None of the values below was calculated or measured; each is a machine-learned estimate of what the named method would yield. Some random noise has been added.

For the cumulative binding energy of a complex of one vacancy and two Mg and one Zn on adjoining lattice sites in Ge (remark: all defects neutral), estimated HSE06 yields 3.5 eV.
The binding energy (isolated defects minus complex) for neutral defects for Bi on Si's site next to interstitial Ta in diamond cubic Si (Fd-3m), according to estimated HSE06, is -0.1 eV.
In the estimated HSE06 description of the vacancy-centred Sb2Te2V cluster in Si, the total binding energy (fully separated minus clustered, neutral charge states throughout) is 8.9 eV.
In the estimated HSE06 description of the In-O pair (In(Ge)–O(Ge)) in zinc blende SiGe (F-43m, ordered alloy structure), the E_b (neutral defects, energy released on pairing) is 1.2 eV.
